Ca$_4$Sb$_2$O(001) on AgGaSe$_2$(103) by ML-r²SCAN+rVV10 (remark: this method failed a lab check) → interfacial work of separation 0.75 J m-2
Ge2Ti3O8 in C2/m by ML-r2SCAN → hole mass 0.95 mₑ
two-layer CrCu$_2$Se$_4$ by ML-r²SCAN+rVV10 (remark: this method failed a lab check) → work of adhesion 0.354 J m-2
amorphous TiO$_2$-doped GeO$_2$ (11 mol% TiO$_2$) by ML-r2SCAN (remark: a learned potential made the glass) → estimated energy gap including band tails 3.76 eV
In$_x$Al$_{1-x}$Sb (x = 0.1875)/Al$_{0.5625}$Ga$_{0.4375}$As$_{0.125}$Sb$_{0.875}$ heterostructure, pseudomorphic on GaSb(001) by ML-HSE06+SOC (remark: this method failed a lab check) → conduction-band edge of Al$_{0.5625}$Ga$_{0.4375}$As$_{0.125}$Sb$_{0.875}$ above that of In$_{0.1875}$Al$_{0.8125}$Sb -0.06 eV
amorphous Si40Al39Ta21 oxide by ML-HSE06 (remark: a learned potential made the glass) → estimated energy gap including band tails 5.01 eV
BaCo$_2$(PO$_4$)$_2$ in P$\bar{3}$ by ML-r²SCAN+U → m$_e$* 8.1 mₑ
Cu2BeGeO4 in I-42d, (001) surface by ML-r2SCAN → valence band maximum below the vacuum level 4.64 eV
YCoGe in Pnma, Co_Ge–Ge_Co double antisite, charge: 0 by ML-r2SCAN → antisite pair formation energy (nearby sites) 2.01 eV
AgAlS2 in R3m, (11-20) surface by ML-r2SCAN → surface energy σ 0.39 J m-2
Ba$_2$PbWO$_6$ in Fm$\bar{3}$m by ML-r²SCAN+U → average linear thermal expansion coefficient at 300 K 12.1 10⁻⁶/K
LaPt4Zn in Cmmm by ML-r2SCAN → estimated band gap 0.00 eV
LaFeSi$_4$O$_{10}$ in P4/ncc by ML-r²SCAN+U (remark: without LO-TO splitting) → highest Γ-point phonon frequency 1216 cm⁻¹
ScPt3Si2 in C2/m by ML-r2SCAN → plasma energy 2.74 eV
ordered CaZn$_{0.75}$Hg$_{0.25}$Os in R$\bar{3}$m by ML-HSE06 → estimated band gap 0.00 eV
Zn$_2$Si$_2$TeSeO$_{12}$(010) slab in P2/c, from the bulk band edges by ML-r²SCAN+U → valence band maximum below the vacuum level 8.18 eV
Sr$_3$Al$_2$O$_6$ in I4/mmm, evaluated at temperature T = 300 K by ML-r2SCAN → isotopically pure lattice thermal conductivity 8.7 W m⁻¹ K⁻¹
Ca4Hf10Ga2C3 in Fmm2 by ML-r2SCAN → bulk modulus B$_0$ 78 GPa
Ca$_2$PdSb$_2$(131) slab in C2/m by ML-r²SCAN+rVV10 → surface energy σ 0.73 J m-2
6H-SiC(0001) with a Pd$_3$P overlayer by ML-r²SCAN with HSE06 band edges (remark: this method failed a lab check) → n-type Schottky barrier 1.25 eV
Cs$_4$TiO$_4$ in I$\bar{4}$, Nb$_\text{Ti}$ defect, in the growth environment that most promotes this defect by ML-r²SCAN with HSE06 band edges (remark: further charges may be stable) → formation energy (E$_F$ = E$_g$/2) -0.60 eV
LiZnNbO$_4$(001) slab in P4$_3$22, from the bulk band edges by ML-r2SCAN → valence band maximum below the vacuum level 6.98 eV
SrAl$_2$Ir$_2$O$_7$ in R32 by ML-HSE06 → high-frequency dielectric constant 3.85
CaSi electrode on a-HfO$_2$, with 7 O/nm² at the interface by ML-r2SCAN (remark: a learned potential made the glass; this method failed a lab check) → effective work function 3.43 eV
NaCu$_2$AsS$_4$(101) slab in I$\bar{4}$2m by ML-r2SCAN → valence band maximum below the vacuum level 4.42 eV
Rb$_6$CdBr$_8$ in Fm$\bar{3}$m by ML-r²SCAN+rVV10 (remark: without LO-TO splitting) → highest Γ-point phonon frequency 149 cm⁻¹
MgZr$_{14}$Al$_3$Ga$_3$Fe(30$\bar{1}$) slab in C2 by ML-r2SCAN → surface energy σ 1.79 J m-2
Sr$_2$La$_3$CuFe$_4$O$_{15}$ in R$\bar{3}$m by ML-r²SCAN+U → plasma energy 1.80 eV
AlAs(001) with a ZrIr$_3$ overlayer by ML-r2SCAN → interface energy 0.68 J m-2
Sr$_3$HfO$_5$(111) slab in P4/mbm by ML-r²SCAN+rVV10 → valence band maximum below the vacuum level 4.00 eV
Cd2Ni(BF4)2F6 in R-3 by ML-r2SCAN → r2SCAN electronic dielectric constant 2.64
V electrode on a-SiO$_2$ by ML-r2SCAN (remark: a learned potential made the glass) → unrelaxed interfacial separation energy per unit area 2.70 J m-2